Estimated by a model fitted to DFT

Task: estimate the ML-r2SCAN+rVV10 result for P63/mmc Co(0001) on P4/nmm Ta2Se(001).
Answer: work of separation 1.2 J/m²

Task: estimate the ML-r2SCAN+rVV10 result for a film of P2/c YTaO4(001) on Fm-3m NaH(100).
Answer: work of separation 0.71 J/m²